Predictions of a model fitted to DFT (not simulated directly).

ML-r²SCAN predicts that the (100) surface of RaTi₂O₅ in C2, No. 5 has an E − E_VBM of occupied surface states of 0.297 eV.
ML-r²SCAN predicts that the (010) surface of Ca₂P₂S₆ in P2₁/c, No. 14 has an E − E_VBM of occupied surface states of 0.214 eV.
ML-r2SCAN+U gives the (100) surface of Si₂VO₄ in I4/mmm, No. 139 an E − E_VBM of occupied surface states of 0.247 eV.
ML-r²SCAN gives the (011) surface of Ta₂NiPdF₁₄ in Cmcm, No. 63 an E − E_VBM of occupied surface states of 0.405 eV.
ML-r²SCAN predicts that the (110) surface of CaMgOS in Pca2₁, No. 29 has an E − E_VBM of occupied surface states of 0.405 eV.
ML-r2SCAN+rVV10 predicts that the (100) surface of Mg2Hg3TeS4 in I-4m2 has an E − E_VBM of occupied surface states of 0.170 eV.
ML-r²SCAN predicts that the (0001) surface of NiO2 in P-3m1 has an E − E_VBM of occupied surface states of 0.167 eV.
ML-r²SCAN gives the (0001) surface of Cd₃Ta₆Si₄O₂₆ in P3̄, No. 147 an E − E_VBM of occupied surface states of 0.215 eV.
ML-r²SCAN gives the (0001) surface of Ba3(ScO3)As in P63/mmc an E − E_VBM of occupied surface states of 0.57 eV.
ML-r2SCAN+U predicts that the (112̄0) surface of Ba₃Cr₂TeO₉ in P6₃/mmc, No. 194 has an E − E_VBM of occupied surface states of 0.343 eV.
ML-r²SCAN gives the (001) surface of BaTaF₇ in P2₁/m, No. 11 an E − E_VBM of occupied surface states of 0.408 eV.
ML-r²SCAN predicts that the (001) surface of NaNH2 in Fddd has an E − E_VBM of occupied surface states of 0.334 eV.
ML-r²SCAN predicts that the (015) surface of K₂PdO₂ in Immm, No. 71 has an E − E_VBM of occupied surface states of 0.277 eV.
ML-r²SCAN predicts that the (001) surface of Li₆Y(BO₃)₃ in P2₁/c, No. 14 has an E − E_VBM of occupied surface states of 0.59 eV.
ML-r²SCAN gives the (101̄) surface of BiIn(BO₃)₂ in C2, No. 5 an E − E_VBM of occupied surface states of 0.472 eV.
ML-r²SCAN predicts that the (011) surface of Pb₂P₂O₇ in P1̄, No. 2 has an E − E_VBM of occupied surface states of 0.252 eV.